Estimates for ideal, clean interfaces

## MgAu (111)/KHoS2 (0001) interface
estimated r2SCAN+rVV10 results
remark: this method failed a lab check: work of separation
work per unit area to separate the interface into two free surfaces: 0.4 J/m^2

## β-Co (111)/SnS (100) interface
estimated r2SCAN+rVV10 results
remark: this method failed a lab check: work of separation
work per unit area to separate the interface into two free surfaces: 1.7 J/m^2

## P63/mmc C(0001) on Pnma PtGe(101)
estimated r2SCAN+rVV10 results
work per unit area to separate the interface into two free surfaces: 0.4 J/m^2

## TiB (001)/CdZnTe2 (112) [zincblende (110)] interface
estimated r2SCAN+rVV10 results
remark: this method failed a lab check: work of separation
work per unit area to separate the interface into two free surfaces: 2 J/m^2

## P4/mmm MnIr(110) on Pm-3m K3AuO(110)
estimated r2SCAN+rVV10 results
remark: this method failed a lab check: work of separation
work per unit area to separate the interface into two free surfaces: 0.6 J/m^2

## Pm-3m SrTl(100) on Fm-3m Ir2P(110)
estimated r2SCAN+rVV10 results
work per unit area to separate the interface into two free surfaces: 2.4 J/m^2

## Pm-3m Ti3AlC(110) on P-31m Ta2N(11-2-1)
estimated r2SCAN+rVV10 results
work per unit area to separate the interface into two free surfaces: 4.3 J/m^2

## LiZn (111)/MoSe2 (0001) interface
estimated r2SCAN+rVV10 results
remark: this method failed a lab check: work of separation
work per unit area to separate the interface into two free surfaces: 0.7 J/m^2

## Pt3Ge (112)/Hf3AlN (010) interface
estimated r2SCAN+rVV10 results
work per unit area to separate the interface into two free surfaces: 5.7 J/m^2

## RuAl (111)/Ag2BaSnSe4 (010) interface
estimated r2SCAN+rVV10 results
remark: this method failed a lab check: work of separation
work per unit area to separate the interface into two free surfaces: 2.6 J/m^2

## Sb2Te (0001)/BaSiN2 (010) interface
estimated r2SCAN+rVV10 results
remark: this method failed a lab check: work of separation
work per unit area to separate the interface into two free surfaces: 0.5 J/m^2

## Na2S5 (110)/NaCl (100) interface
estimated r2SCAN+rVV10 results
work per unit area to separate the interface into two free surfaces: 0.2 J/m^2